Estimates, from a fitted model

For each compound: ML-estimated band gap E_g [eV]; ML-estimated highest phonon frequency [meV]
B6PSe5Cl is 2.5 150
Cu4SiSb10 is 0.47 37
GeS0.23Se0.77 is 1.3 35
Na0.2S2Ag0.8In is 1.9 40
KYMnSe3 is 2.0 28
PrCdAsO is 1.7 49
CuSiSe2 is 2.3 56
SAlB14 is 2.4 140